Surrogate-model predictions for real and hypothetical materials (not simulated directly).

Compound	Space group	Method	Shear modulus [GPa]
MgSc2GeC	P4/mmm, no. 123	ML-DFT-r2SCAN	93